crystal  method  remark  formation energy [eV per atom]
amorphous Hf87La13 oxynitride with 19% N  ML-r2SCAN+rVV10  a learned potential made the glass  -3.3
amorphous Te64W23Nb13 oxide  ML-r2SCAN+rVV10  a learned potential made the glass  -1.6
amorphous Al54Si46 oxynitride with 30% N  ML-r2SCAN+rVV10  a learned potential made the glass  -2.5
amorphous Hf66Zr18Ta16 oxide  ML-r2SCAN+rVV10  a learned potential made the glass  -3.6
amorphous B56Ta44 oxide  ML-r2SCAN+rVV10  a learned potential made the glass  -2.7
amorphous Zn54Sr34Mo12 oxynitride with 45% N  ML-r2SCAN+rVV10  a learned potential made the glass  -1.5
Co58B35Nb7 metallic glass  ML-r²SCAN  a learned potential made the glass  -0.1
Ni90B8Si2 metallic glass  ML-r²SCAN  a learned potential made the glass  0.0
amorphous Hf88B7La5 oxide  ML-r2SCAN+rVV10  a learned potential made the glass  -3.7
amorphous Fe36Co33Ta24Zr7  ML-r²SCAN  a learned potential made the glass  0.1
a-SiO2-La2O3-GeO2-B2O3 (molar ratio 78.5:8.8:11:1.7)  ML-r2SCAN+rVV10  a learned potential made the glass  -3.0
a-SnO2-BaO-In2O3 (molar ratio 63.7:26.4:9.9)  ML-r2SCAN+rVV10  a learned potential made the glass  -2.0
amorphous Ga25Si9Te66  ML-r2SCAN+rVV10  a learned potential made the glass  -0.2
a-ZnO-ZrO2 (molar ratio 84:16)  ML-r2SCAN+rVV10  a learned potential made the glass  -2.0
a-Si0.26N0.67H0.07 (density 1.728 g/cm³)  ML-r2SCAN+rVV10  a learned potential made the glass  -0.4
a-Al0.51Ta0.23B0.16Pb0.1O0.53N0.77  ML-r2SCAN+rVV10  a learned potential made the glass  -1.9